Machine-learning estimates, not calculations

formula, symmetry, case, theory, remark, result
zinc-blende GaAs, F-43m, complex of Ag on the Ga site and substitutional Ca on the Ga sublattice, surrogate HSE06, shallow levels aren't counted, position of the -2/-3 level above the VBM 0.95 eV
Ga2O3, C2/m, "interstitial P atoms, q = +1, β-phase", estimated HSE06, -, rate-limiting migration barrier 0.85 eV
HfO2, Pca21, V_Hf-K_i complex, surrogate HSE06, shallow levels aren't counted, ε(+1/-1) − E_V 1.46 eV
InGaZnO4, P2/m, "one N atom in an interstitial position next to Re substituting for In, an ordered alloy", ML-estimated HSE06, shallow levels aren't counted, energy of the +5/+3 transition above the valence band top 0.34 eV
sapphire (Al2O3), -, zinc at an aluminum site next to interstitial nickel, surrogate HSE06, -, binding energy (positive if they attract) (Zn_Al(-1) + Ni_i(0) → Zn_Al–Ni_i(-1)) 0.39 eV
zinc-blende GaP, -, "substitutional B on the Ga sublattice paired with an extra, interstitial Ni atom", estimated HSE06, shallow levels aren't counted, location of ε(+1/0) above the valence band edge 0.56 eV
3C-SiC, -, first-neighbour pair formed by Ge at a site normally held by Si and F at a site normally held by Si, ML-estimated HSE06, shallow levels aren't counted, transition level above valence band (+2/+1) 0.54 eV
cubic BN, -, Br in interstitial configuration in charge state -1, ML-r2SCAN, -, long-range migration barrier 2.64 eV
wurtzite AlN, P63mc, Fe_Al-Ti_Al pair, estimated HSE06, shallow levels aren't counted, 0/-1 charge-state transition energy above the VBM 4.06 eV
bulk 2H-WS2, -, Ge on the W sublattice paired with substitutional Cu on the W site at nearest-neighbour distance, ML-estimated HSE06, -, binding energy of the complex formed via Cu_W(-1) + Ge_W(0) → Cu_W–Ge_W(-1) 0.31 eV
sphalerite-type CdTe, -, N_Te-H_i complex, ML-predicted HSE06, -, pair binding energy at total charge 0 1.75 eV
"Hf0.5Zr0.5O2 in hafnia's polar orthorhombic form, with Hf and Zr in alternate (001) planes", -, Y-on-Zr substitution as a nearest neighbour of the Be-on-Zr substitution, ML-estimated HSE06, shallow levels aren't counted, transition level above valence band (-1/-3) 1.8 eV
WSe2, -, "Sb interstitial [-1], bulk 2H", ML-predicted r2SCAN, -, migration barrier 1.27 eV
CaF2, Fm-3m, nearest-neighbour configuration of H at an interstitial site and one Cr atom in an interstitial position, surrogate HSE06, -, binding energy of the -2 complex -0.31 eV
α-quartz SiO2, P3221, "extra, interstitial Li atom beside an As atom occupying a Si site", ML-estimated HSE06, -, pair binding energy (As_Si(0) + Li_i(+1) → As_Si–Li_i(+1)) 0.31 eV
ZrSiO4, I41/amd, Ga on Si's site next to S on O's site, ML-HSE06, shallow levels aren't counted, E(+1/-1) − E_VBM 2.16 eV
silicon, -, nearest-neighbour pair of the Na interstitial and an extra Fe atom between lattice sites, surrogate HSE06, shallow levels aren't counted, position of the +2/+1 level above the VBM 0.33 eV
2H-MoS2, P63/mmc, aluminum at a molybdenum site next to calcium replacing a molybdenum atom, estimated HSE06, -, neutral-state association energy 1.12 eV
zinc-blende InP, -, Co interstitial beside Ga in place of one P atom, ML-HSE06, shallow levels aren't counted, energy of the +3/+2 transition above the valence band top 0.1 eV
C, Fd-3m, "interstitially diffusing Te [+2], diamond-cubic", ML-r2SCAN, -, migration barrier 5.81 eV
monoclinic ZrO2, -, In on Zr's site next to W on Zr's site, estimated HSE06, shallow levels aren't counted, location of ε(0/-1) above the valence band edge 3.74 eV
Ge-I, -, Te on Ge's site next to a vacancy of Ge, estimated HSE06, -, pair binding energy at total charge 0 2.06 eV
orthorhombic Si2N2O, -, Al interstitial [-1], ML-estimated r2SCAN, -, activation energy for migration 1.43 eV
bixbyite In2O3, Ia-3, complex of a Hf_In substitution and substitutional lanthanum on the indium sublattice, ML-HSE06, shallow levels aren't counted, E(+2/+1) − E_VBM 0.12 eV
α-SnO, P4/nmm, "Y on Sn's site next to interstitial vanadium (V, which isn't a vacancy)", ML-predicted HSE, -, complex binding energy (energy cost of separating the pair) for Y_Sn• + vanadium_i• + e⁻ → (Y_Sn–vanadium_i)• 0.05 eV
rutile TiO2, -, C_Ti-Cu_i complex, ML-estimated HSE06, shallow levels aren't counted, transition level for +2/+1 relative to the VBM 1.79 eV
cubic Y2O3, -, Li_Y substitutional defect and the H interstitial side by side, ML-estimated HSE06, -, binding energy (positive if they attract) (Li_Y(-2) + H_i(-1) → Li_Y–H_i(-3)) -0.5 eV
tetragonal SrTiO3, -, Y-on-Sr substitution next to the Sc-on-Ti substitution, ML-HSE06, -, binding energy (positive if they attract) (Sc_Ti(-1) + Y_Sr(+1) → Sc_Ti–Y_Sr(0)) -0.12 eV
bixbyite Sc2O3, -, complex of selenium on the oxygen site and a vacant oxygen site, estimated HSE06, -, defect-pair binding energy for Se_O(+2) + v_O(+2) → Se_O–v_O(+4) -0.11 eV
hexagonal GaN, -, "Co atom at an interstitial site paired with an extra, interstitial Ga atom", estimated HSE06, -, binding energy (positive if they attract) (between neutral defects) 0.67 eV
zinc-blende SiGe, F-43m, "Pt substituting for Ge and P on the Si sublattice on neighbouring sites, an ordered alloy", ML-estimated HSE06, -, binding energy (positive if they attract) (P_Si(+1) + Pt_Ge(0) → P_Si–Pt_Ge(+1)) 0.44 eV
rutile SnO2, -, zinc atom occupying a tin site paired with a fluorine atom at an interstitial site, surrogate HSE06, -, binding energy (positive if they attract) (Zn_Sn(-2) + F_i(-1) → Zn_Sn–F_i(-3)) -0.62 eV